These calculated values have been blurred a little, so none is exact

[approximate HSE06] beta-Si3N4 in P63/m, Ge_Si-V_N pair: CBM-referenced depth of ε(0/-1) = 3.28 eV
[approximate HSE06] wurtzite GaN in P63mc, first-neighbour pair formed by substitutional Cd on the Ga site and one Sn atom in place of a host Ga atom: E(+1/0) − E_VBM = -0.09 eV
[approximate HSE06] monoclinic HfO2 in P21/c, Ba_Hf-Mg_Hf complex (remark: the host may rearrange around Ba_Hf–Mg_Hf(0); the host may rearrange around Ba_Hf(0)): binding energy of the neutral pair = 1.8 eV
[approximate HSE06] wurtzite AlN, C_N-Ga_Al pair: transition level above valence band (0/-1) = 1.72 eV
[approximate HSE06] α-Al2O3, substitutional germanium on the aluminum sublattice next to substitutional yttrium on the aluminum sublattice: binding energy (attraction positive) for Ge_Al(-1) + Y_Al(0) → Ge_Al–Y_Al(-1) = 0.18 eV
[approximate r2SCAN] InGaZnO4 in P2/m, interstitially diffusing S in charge state 0, ordered crystalline: migration barrier (along [0 1 0]) = 0.77 eV
[approximate HSE06] diamond cubic Si, 1NN complex of the Ga-on-Si substitution with interstitial C (remark: the host may rearrange around Ga_Si–C_i(+1)): binding energy for E_F pinned at the valence band's top = 1.36 eV
[approximate r2SCAN] GaP in F-43m, interstitial Ar atoms in the 0 charge state, zinc-blende: migration energy (in all three dimensions) = 0.8 eV
[approximate HSE06] rutile GeO2, nearest-neighbour pair of the V_O defect and an empty O lattice site: (+2/+1) level measured from the valence band maximum = 2.9 eV
[approximate HSE06] cubic Y2O3, vacancy of O next to a vacancy of Y: energy of the -1/-2 transition above the valence band top = 4.19 eV
[approximate r2SCAN] BeO in P63mc, interstitial Ga diffusion, wurtzite, charge +3: activation energy for migration (within the (0 0 1) plane) = 1.95 eV
[approximate HSE06] Hf0.5Zr0.5O2 in hafnia's polar orthorhombic form, with Hf and Zr in alternate (001) planes, single Al atom replacing Hf as a nearest neighbour of Ti substituting for Hf (remark: Al_Hf–Ti_Hf can rearrange into a lower defect): neutral-state association energy = 0.16 eV
[approximate HSE06] C in Fd-3m, complex of O in place of one C atom and substitutional P on the C sublattice: binding energy for O_C(-1) + P_C(0) → O_C–P_C(-1) = 5.52 eV
[approximate HSE06] wurtzite ZnO, nearest-neighbour configuration of substitutional Cu on the Zn site and one Na atom in place of a host Zn atom (remark: a level of Na_Zn may be missing): binding energy (positive if they attract) (between neutral defects) = 1.08 eV
[approximate HSE06] zinc-blende GaAs, As_Ga substitution next to interstitial hydrogen: fixed-charge binding energy for As_Ga(0) + H_i(+1) → As_Ga–H_i(+1) = 1.79 eV
[approximate HSE06] SrTiO3, interstitial B atom, q = +3, tetragonal: migration barrier (in all three dimensions) = 1.89 eV
[approximate HSE06] monoclinic ZrO2, N_O-Nb_Zr complex (remark: N_O–Nb_Zr(+6) may not be converged): fixed-charge binding energy (q = +6) = -0.25 eV
[approximate HSE06] rutile SnO2 in P42/mnm, zinc on the tin site beside zinc substituting for tin (remark: Zn_Sn–Zn_Sn(-4) may not be converged): binding energy evaluated at the conduction band's bottom = -1.5 eV
[approximate HSE06] β-Ga2O3, Cl_O-Fe_Ga pair: neutral-state association energy = 1.37 eV
[approximate HSE06] 4H-SiC, complex of C replacing a Si atom and a missing Si atom (remark: C_Si–v_Si(+1) can rearrange into a lower defect; C_Si–v_Si can rearrange into a lower defect): thermodynamic +1/0 level above the valence band = 0.18 eV
[approximate HSE06] 2H-MoS2 in P63/mmc, C substituting for S and substitutional P on the S site side by side (remark: C_S–P_S(-2) has its parts in two layers): energy of the -1/-2 transition below the conduction band bottom = 0.19 eV
[approximate HSE06] zinc-blende ZnS, Al_Zn-H_i complex: charge-conserving binding energy for Al_Zn(+1) + H_i(+1) → Al_Zn–H_i(+2) = -0.69 eV
[approximate HSE06] Ge-I, N_Ge-H_i pair (remark: N_Ge–H_i(-1) may not be converged): transition level below conduction band (0/-1) = 0.19 eV
[approximate HSE06] BN in F-43m, H interstitial directly beside a single C atom replacing B: transition level above valence band (+1/0) = 2.18 eV
[approximate HSE06] bixbyite In2O3, nearest-neighbor pair of an O interstitial and a Mo_In substitution: complex binding energy, Mo_In(+3) + O_i(0) → Mo_In–O_i(+3) = 0.19 eV
[approximate r2SCAN] Ru in P63/mmc, interstitial N atoms, hcp: rate-limiting migration barrier (along [0 0 1]) = 0.59 eV
[approximate HSE06] bixbyite Sc2O3, V_O defect with one F atom in place of a host O atom as its nearest neighbour: association energy for F_O(0) + v_O(0) → F_O–v_O(0) = 0.08 eV
[approximate HSE06] zinc-blende AlAs, H atom at an interstitial site beside a vacant As site: ε(0/-1) referenced to the valence band edge = 2.03 eV
[approximate HSE06] bulk 2H-WSe2, Cl occupying one Se site immediately neighbouring substitutional Re on the W site (remark: the donor level of Re_W is probably too deep): complex binding energy, Cl_Se(+1) + Re_W(0) → Cl_Se–Re_W(+1) = -0.14 eV
[approximate HSE06] α-quartz SiO2, Zr occupying one Si site as a nearest neighbour of one C atom in place of a host Si atom: position of the +1/0 level above the VBM = 1.1 eV
[approximate HSE06] zinc-blende GaSb, diffusing Be interstitials carrying total charge +2 (remark: r2SCAN's barrier changed by +0.40 eV from the smaller supercell to the larger, so it may not be converged in the cell's size): migration barrier (in all three dimensions) = 0.79 eV